ML estimates for possibly hypothetical materials:

We ran ML-r2SCAN with HSE06's shift on amorphous Y2O3-ZrO2 (molar ratio 48.1:51.9) (remark: a learned potential made the glass; this method failed a lab check) and found that its predicted Tauc-plot optical bandgap is 5.27 eV.
We ran ML-r2SCAN with HSE06's shift on amorphous Se73Te12Ge9Ag6 (remark: a learned potential made the glass; this method failed a lab check) and found that its predicted Tauc-plot optical bandgap is 1.01 eV.
We ran ML-r2SCAN with HSE06's shift on amorphous ZrO2-La2O3-Y2O3 (molar ratio 73.4:22.8:3.8) (remark: a learned potential made the glass; this method failed a lab check) and found that its predicted Tauc-plot optical bandgap is 5.21 eV.
We ran ML-r2SCAN with HSE06's shift on amorphous ZnO-SiO2-TeO2 (molar ratio 60:26:14) (remark: a learned potential made the glass; this method failed a lab check) and found that its predicted Tauc-plot optical bandgap is 3.69 eV.
When amorphous Te44As37Zr19 is calculated with ML-r2SCAN with HSE06's shift (remark: a learned potential made the glass; this method failed a lab check), the predicted Tauc-plot optical bandgap is 0.95 eV.
We ran ML-r2SCAN with HSE06's shift on amorphous Sb41Si16Se38Te5 (remark: a learned potential made the glass; this method failed a lab check) and found that its predicted Tauc-plot optical bandgap is 0.79 eV.
We ran ML-r2SCAN with HSE06's shift on amorphous Nb2O5-Lu2O3-Al2O3 (molar ratio 61:24:15) (remark: a learned potential made the glass; this method failed a lab check) and found that its predicted Tauc-plot optical bandgap is 4.34 eV.
We ran ML-r2SCAN with HSE06's shift on amorphous Al0.71Hf0.29O1.26N0.26 (remark: a learned potential made the glass; this method failed a lab check) and found that its predicted Tauc-plot optical bandgap is 4.66 eV.
When amorphous Al46Ti44Nb10 oxide is calculated with ML-r2SCAN with HSE06's shift (remark: a learned potential made the glass; this method failed a lab check), the predicted Tauc-plot optical bandgap is 4.18 eV.
When amorphous Hf69Pb23Ti8 oxide is calculated with ML-r2SCAN with HSE06's shift (remark: a learned potential made the glass; this method failed a lab check), the predicted Tauc-plot optical bandgap is 3.85 eV.
We ran ML-r2SCAN with HSE06's shift on amorphous Si0.66B0.29Ca0.05O0.59N0.81 (remark: a learned potential made the glass; this method failed a lab check) and found that its predicted Tauc-plot optical bandgap is 4.88 eV.
We ran ML-r2SCAN with HSE06's shift on amorphous Te47Se27As26 (remark: a learned potential made the glass; this method failed a lab check) and found that its predicted Tauc-plot optical bandgap is 0.83 eV.
We ran ML-r2SCAN with HSE06's shift on amorphous Si78Al17B5 oxide (remark: a learned potential made the glass; this method failed a lab check) and found that its predicted Tauc-plot optical bandgap is 7.16 eV.
We ran ML-r2SCAN with HSE06's shift on amorphous La2O3-HfO2 (molar ratio 46:54) (remark: a learned potential made the glass; this method failed a lab check) and found that its predicted Tauc-plot optical bandgap is 5.29 eV.
We ran ML-r2SCAN with HSE06's shift on amorphous Hf37Cu32Si31 oxide (remark: a learned potential made the glass; this method failed a lab check) and found that its predicted Tauc-plot optical bandgap is 4.49 eV.
We ran ML-r2SCAN with HSE06's shift on amorphous Se51Te44Ge5 (remark: a learned potential made the glass; this method failed a lab check) and found that its predicted Tauc-plot optical bandgap is 0.84 eV.
We ran ML-r2SCAN with HSE06's shift on amorphous Ta2O5-HfO2-ZrO2-SiO2 (molar ratio 47.1:22.1:20.6:10.3) (remark: a learned potential made the glass; this method failed a lab check) and found that its predicted Tauc-plot optical bandgap is 4.79 eV.
When amorphous Ta2O5-SiO2-TiO2 (molar ratio 27.4:40.8:31.8) is calculated with ML-r2SCAN with HSE06's shift (remark: a learned potential made the glass; this method failed a lab check), the predicted Tauc-plot optical bandgap is 4.52 eV.
When amorphous Al0.9Zr0.1O1.41N0.09 is calculated with ML-r2SCAN with HSE06's shift (remark: a learned potential made the glass; this method failed a lab check), the predicted Tauc-plot optical bandgap is 5.19 eV.
When amorphous Ga8Se68Te16S8 is calculated with ML-r2SCAN with HSE06's shift (remark: a learned potential made the glass; this method failed a lab check), the predicted Tauc-plot optical bandgap is 1.07 eV.
We ran ML-r2SCAN with HSE06's shift on amorphous SnO2-MgO (molar ratio 75:25) (remark: a learned potential made the glass; this method failed a lab check) and found that its predicted Tauc-plot optical bandgap is 2.53 eV.
When amorphous Te45Se45As10 is calculated with ML-r2SCAN with HSE06's shift (remark: a learned potential made the glass; this method failed a lab check), the predicted Tauc-plot optical bandgap is 0.79 eV.
We ran ML-r2SCAN with HSE06's shift on amorphous La2O3-ZrO2-SrO (molar ratio 47.1:36.8:16.2) (remark: a learned potential made the glass; this method failed a lab check) and found that its predicted Tauc-plot optical bandgap is 5.06 eV.
We ran ML-r2SCAN with HSE06's shift on amorphous Al39Ta39Pb22 oxide (remark: a learned potential made the glass; this method failed a lab check) and found that its predicted Tauc-plot optical bandgap is 4.44 eV.